Rough figures, taken from calculations and perturbed at random

Si3N4 in P63/m, Cr migration by the interstitial mechanism, β-phase, charge +1, unpaired electrons: 5 by approximate HSE06 hybrid DFT → migration energy along [0 0 1] 0.34 eV